Within ML-r2SCAN+rVV10, Cs2GaAlTe4 (C2) is found to have a zero-point energy correction of 20.9 meV/atom.

Within ML-r2SCAN+U, FeMnAgO4 (Imma) is found to have a zero-point energy correction of 64.3 meV/atom.